Estimated by a model fitted to DFT

With ML-predicted HSE06, we obtain for mobile interstitial Te [+2] in In2O3 (space group Ia-3) (bixbyite) a migration enthalpy of 1.3 eV.